Machine-learning estimates, not calculations

| Formula | Symmetry | System | Theory | Association energy for (Cu_Sc-Li_Sc)^{-3} formed from Cu_Sc^{-1} + Li_Sc^{-2} (> 0 is attractive) [eV] |
|---|---|---|---|---|
| cubic Sc2O3 | Ia-3 | Cu on Sc's site next to Li on Sc's site | ML-HSE | -0.1 |